Estimated by a model fitted to DFT

| formula | functional | remark | work of separation [J m⁻²] |
|---|---|---|---|
| MoB(001)/HfN(100) | ML-estimated r²SCAN+rVV10 | - | 3.95 |
| Mo(110)/BaNb$_4$O$_6$(100) | ML-estimated r²SCAN+rVV10 | - | 3.37 |
| Ti$_2$N(110)/LaTe(100) | ML-estimated r²SCAN+rVV10 | - | 1.64 |
| PrMg(100)/InS(100) | ML-estimated r²SCAN+rVV10 | this method failed a lab check: work of separation | 2.9 |
| TaN(11$\bar{2}$0) (P$\bar{6}$2m)/FePd(001) | ML-estimated r²SCAN+rVV10 | - | 4.24 |
| PdCu$_3$(100)/BaBr$_2$(100) | ML-estimated r²SCAN+rVV10 | this method failed a lab check: work of separation | 0.61 |
| ZrRu(100)/Tb(0001) | ML-estimated r²SCAN+rVV10 | - | 4.27 |
| NbPd$_3$(001)/Ag(110) | ML-estimated r²SCAN+rVV10 | - | 3.08 |
| Pnma YScO3(100) on Cc Ga2Se3(010) | ML-estimated r²SCAN+rVV10 | - | 1.12 |
| Pm-3m LaMg(110) on Pnma SrZnO2(001) | ML-estimated r²SCAN+rVV10 | this method failed a lab check: work of separation | 1.85 |
| Cd(0001) on Mo5Si3(101) (W5Si3 structure) | ML-estimated r²SCAN+rVV10 | this method has passed no lab check, and failed one on pairs that react | 2.17 |
| P63/mmc Re(10-10) on Fm-3m LaMg3(111) | ML-estimated r²SCAN+rVV10 | - | 3.4 |